Estimated by a model fitted to DFT

With estimated r²SCAN+rVV10, we obtain for Pm-3m CoGa(110) on R-3 MnTiO3(10-14) (remark: this method failed a lab check: work of separation) an ideal work of separation (W_sep) of 0.98 J m-2.
With estimated r²SCAN+rVV10, we obtain for Ba₂CaWO₆(001)/Sr₂ZnN₂(001) an ideal work of separation (W_sep) of 1.1 J m-2.
With estimated r²SCAN+rVV10, we obtain for the interface between Os(0001) and LaOBr(001) (remark: this method failed a lab check: a work of adhesion's change between two substrates) a separation work of 0.58 J m-2.
Calculations on Nb₃Ge(110)/PdCoO₂(01-12) with estimated r²SCAN+rVV10 yield an ideal work of separation (W_sep) of 3.45 J m-2.
With estimated r²SCAN+rVV10, we obtain for the interface between Cu(001) and Nb₂O₅(100) (remark: this method failed a lab check: a work of adhesion's change between two substrates) a separation work of 1.13 J m-2.
With estimated r²SCAN+rVV10, we obtain for TiAl(110)/Ir(111) an ideal work of separation (W_sep) of 5.3 J m-2.
With estimated r²SCAN+rVV10, we obtain for In₂O₃(100)/BaTiF₆(10-10) an ideal work of separation (W_sep) of 0.97 J m-2.
With estimated r²SCAN+rVV10, we obtain for Hf₃Si₂(100)/HfRu(110) an ideal work of separation (W_sep) of 3.72 J m-2.
With estimated r²SCAN+rVV10, we obtain for P63/mmc CrSb(0001) on P63/mmc Ti3Al(10-10) an ideal work of separation (W_sep) of 3.04 J m-2.
Calculations on AgMg(110) on HfO2(−111) (baddeleyite structure) with estimated r²SCAN+rVV10 (remark: this method failed a lab check: a work of adhesion's change between two substrates) yield a separation work of 0.86 J m-2.
Calculations on CuScO₂(10-10)/CsCl(110) with estimated r²SCAN+rVV10 yield an ideal work of separation (W_sep) of 0.42 J m-2.
Calculations on Pm-3n Nb3Pt(111) on C2/m TaSb2(10-1) with estimated r²SCAN+rVV10 yield an ideal work of separation (W_sep) of 2.74 J m-2.
With estimated r²SCAN+rVV10, we obtain for P4/mmm MnPd(001) on I41md NbP(103) an ideal work of separation (W_sep) of 3.37 J m-2.
With estimated r²SCAN+rVV10, we obtain for TmIn₃(110)/LuN(100) (remark: this method failed a lab check: work of separation) an ideal work of separation (W_sep) of 1.22 J m-2.
Calculations on Ca₂GeO₄(100)/MgWO₄(010) with estimated r²SCAN+rVV10 yield an ideal work of separation (W_sep) of 0.73 J m-2.
Calculations on the interface between Co(0001) and Ti-terminated Ti₅Si₃(10−11) with estimated r²SCAN+rVV10 (remark: this method has passed no lab check, and failed one on pairs that react) yield a separation work of 4.05 J m-2.